Properties predicted by machine learning.

At the ML-r2SCAN level, Sc5Y [C2/m] shows a resistivity times mean free path along worst axis of 31.9 ×10⁻¹⁶ Ω m².